Values estimated by a neural network (not first-principles results):

We ran ML-HSE06+D3 on K2P2Sn [Ibam] and found that its density is 2.91 g/cm³.
We ran ML-r²SCAN with spin–orbit coupling on RbHC4O4Cl6 [C2/c] and found that its valence spin splitting coefficient α is 0.0000 eV Å.
We ran ML-r2SCAN on BiNiO21Pb6Si6Tl [P-1] and found that its predicted gap slope with log volume is 1.44 eV.
We ran ML-r²SCAN+rVV10 on ordered La3PTe1.5S0.5 [C2/m] and found that its interband ε2 (0.5 eV) is 38.9.
We ran ML-r²SCAN+rVV10 with HSE06 band edges on a C dopant on a S site in AlBiS3 [P2_1/m] (in the growth that favours it most) (remark: further charges may be stable) and found that its formation energy with Fermi level at valence band top (charge -1) is 4.84 eV.
When a film of CuAu(101) on Ta2O5(100) is calculated with ML-r²SCAN+rVV10, the spacing is 2.15 Å.
We ran ML-r2SCAN on Er4Nb4Ru3W3 [I4/mmm] and found that its rms Fermi velocity is 3.55 ×10⁵ m/s.
When monoclinic double perovskite HoO6SbSr2 is calculated with ML-r2SCAN, the highest phonon frequency is 748 cm-1.
When Ge3S7 [P-3m1] is calculated with ML-r²SCAN+rVV10, the cohesive energy is 3.58 eV/atom.
We ran ML-r2SCAN on CrMn4Ti3 [P4/mmm] and found that its magnetisation is 0.275 T.
When In5BiAs4S6 [Pmm2] is calculated with ML-r2SCAN, the mean phonon frequency is 162 cm-1.
When Ga2Mn2Sn [C2/m] is calculated with ML-r2SCAN, the reflectance (550 nm) is 56.8 %.
We ran ML-r²SCAN shifted to the HSE06 gap on KBiP2S6 [P21] and found that its onset of direct absorption at 10 per μm is 3.51 eV.
When Ca2PaS6Tl3 [C2/m] is calculated with ML-r²SCAN+rVV10, the predicted band gap with spin-orbit coupling is 1.55 eV.
When As4FeMgO12 [Pna2_1] is calculated with ML-r²SCAN+U and HSE06, the highest polar longitudinal frequency is 1004 cm-1.
When CaGa2Mg5 [P1] is calculated with ML-r2SCAN, the lowest plasmon is 11.6 eV.
We ran ML-r²SCAN+rVV10 and r²SCAN on CoCuH20N24 [I-42m] and found that its largest harvesting figure is 0.76 GPa.
When Ir2O6Sn [Pnma] is calculated with ML-r2SCAN, the Debye temperature is 460 K.
When SrLa2Sc2SnS8 [Fd-3m] is calculated with ML-r2SCAN, the r2SCAN gap without the coupling is 1.55 eV.
When the C2GaO4(100) surface [P-1] (from the bulk band edges) is calculated with ML-r2SCAN, the electron affinity is 4.58 eV.
We ran ML-r²SCAN+rVV10 on a film of TiAl(101) on TiC(001) and found that its spacing is 1.63 Å.
When AlBa3Ni2Zn [Imm2] is calculated with ML-r2SCAN, the unscreened plasma energy of free electrons is 2.53 eV.
When Al2O5Si [Pnma] (at 300 K) is calculated with ML-r2SCAN, the median free path (heat carriers) is 68 nm.
We ran ML-r2SCAN on GaNNiSr2 [P4/mmm] and found that its absorption of a small sphere in water (700 to 1350 nm) is 7.30 μm²/μm³.
We ran ML-r2SCAN on GaGe3Y3 [Imm2] and found that its interband ε2 (5 eV) is 9.9.
We ran ML-r2SCAN on Sc2Ag2Sb [Cmce] and found that its absorption of a small sphere in water (700 to 1350 nm) is 5.85 μm²/μm³.
When BiFe8Se7Te7 [P31m] is calculated with ML-r²SCAN+rVV10, the cohesive energy is 3.58 eV/atom.
We ran ML-r²SCAN+rVV10 on Bi2MnSe4 [R-3m] and found that its elastic constant (C11) is 89 GPa.
When Cr2Pt2Rh [I4mm] is calculated with ML-r2SCAN, the resistivity times mean free path along worst axis is 27.9 ×10⁻¹⁶ Ω m².
When Br6CaNaU [P-31c] is calculated with ML-r²SCAN+U+rVV10 shifted to the HSE06 gap, the efficiency of an ideal solar cell 0.5 μm thick by direct absorption is 1.8 %.
When Ge on Zn's site in ZnSnP2 [I-42d] is calculated with ML-HSE06 (remark: further charges may be stable), the transition level below conduction band (+1/0) is 0.38 eV.
When Zr2(AsO4)2(SO4) [Cc] is calculated with ML-r²SCAN shifted to the HSE06 gap, the onset of direct absorption at 1 per μm is 6.51 eV.